Output of a DFT surrogate for possibly hypothetical materials (not calculations).

ML-r2SCAN, quasi-harmonic to first order run on CeNi3 in #166 finished: α_V/3 at 300 K (r2SCAN) = 11.8 10⁻⁶/K
ML-r²SCAN run on La14Al12Si6Pd3 in C2/m finished: mean linear CTE at 300 K = 11.3 10⁻⁶/K
ML-r2SCAN, quasi-harmonic to first order run on ZnTi4N5 in #60 finished: α_V/3 at 300 K (r2SCAN) = 8.9 10⁻⁶/K
ML-r2SCAN, quasi-harmonic to first order run on ordered Ba0.5Sr0.5YTmS4 in #62 finished: α_V/3 at 300 K (r2SCAN) = 11.3 10⁻⁶/K
ML-r²SCAN run on ScCdBiO6 in #162 finished: mean linear CTE at 300 K = 7.8 10⁻⁶/K
ML-r²SCAN run on CaCu4O5 in Cmcm finished: mean linear CTE at 300 K = 10.1 10⁻⁶/K
ML-r2SCAN, quasi-harmonic to first order run on YMnZr2N4 in #160 finished: α_V/3 at 300 K (r2SCAN) = 7.6 10⁻⁶/K
ML-r2SCAN, quasi-harmonic to first order run on Sc2CoPd in #225 finished: α_V/3 at 300 K (r2SCAN) = 10.9 10⁻⁶/K
ML-r2SCAN, quasi-harmonic to first order run on Hf2TaW3 in #194 finished: α_V/3 at 300 K (r2SCAN) = 4.6 10⁻⁶/K
ML-r2SCAN, quasi-harmonic to first order run on Tl3Mg2PaS6 in #2 finished: α_V/3 at 300 K (r2SCAN) = 18.0 10⁻⁶/K
ML-r2SCAN, quasi-harmonic to first order run on Y5TiN9 in #139 finished: α_V/3 at 300 K (r2SCAN) = 10.3 10⁻⁶/K
ML-r2SCAN+rVV10 run on magnesium selenide in #55 finished: mean linear CTE at 300 K = 7.0 10⁻⁶/K